In place of calculations or measurements, all entries below give a machine-learned model's estimate of what the named method would yield. Some random noise has been added.

In ML-estimated r2SCAN, the segregation energy (negative when the best interface site is more stable than a site inside the semiconductor) associated with C on the Si sublattice at the interface that Si(001) forms with amorphous CaO (remark: an idealized interface; a learned potential made the glass) is -1.1 eV.
In the ML-estimated r2SCAN description of Sc on SiGe(001) with C occupying one Si site at the interface (remark: an idealized interface), the dopant segregation energy (positive if the dopant prefers the semiconductor interior to every interface site) is about -1.38 eV.
The value we adopt for the ML-estimated r2SCAN interface segregation energy (lowest-energy interface site minus semiconductor bulk site) of substitutional Se sitting between the TiIr film and the Si(001) surface (remark: an idealized interface) is -2.1 eV.
The value we adopt for the ML-estimated r2SCAN best-site segregation energy (interface minus semiconductor interior) of the Sc interstitial located at the Si(110)/GdSi2 (ThSi2 type) boundary (remark: an idealized interface) is about -3.0 eV.
Within ML-estimated r2SCAN, the energy of segregation (dopant at the optimal interface site minus dopant in the semiconductor) for a single vanadium interstitial in the interfacial region of IrGe (MnP type)/Ge(110) (remark: an idealized interface) comes to -3.4 eV.
For one Au atom in an interstitial position at the interface of GdSi2 (ThSi2 type) on Si(001) (remark: an idealized interface), the segregation energy (energy change on moving the dopant from inside the semiconductor to its most stable interface site) at the ML-estimated r2SCAN level of theory is about -4.2 eV.
The short answer is that the ML-estimated r2SCAN interface segregation energy for N at a site normally held by Si at the boundary between Si(001) and a film of GdSi2 (remark: an idealized interface) is -1.8 eV.
In ML-estimated r2SCAN, the dopant segregation energy (best interface site relative to the semiconductor interior, negative if the interface is preferred) associated with the Cl_i defect placed at the Y2Au (relaxed from COD 2018284)-on-SiGe(110) interface (remark: an idealized interface) is about -3.39 eV.
The table lists the ML-estimated r2SCAN segregation energy (minimum dopant energy over interface sites minus its energy within the semiconductor) for an interstitial Ti atom placed at the RhSn-on-Si(111) interface (remark: an idealized interface) as -2.0 eV.
With ML-estimated r2SCAN, the segregation energy (dopant energy at the best interface site minus that inside the semiconductor) for Li at an interstitial site at the SiGe(001) face beneath a layer of amorphous Hf0.9Si0.1O1.45N0.36 (remark: an idealized interface; a learned potential made the glass) is -2.1 eV.
For a single In atom replacing Si at the boundary between Si(111) and a film of Lu (hcp) (remark: an idealized interface), ML-estimated r2SCAN gives the interface segregation energy (lowest-energy interface site minus semiconductor bulk site) as about -2.07 eV.
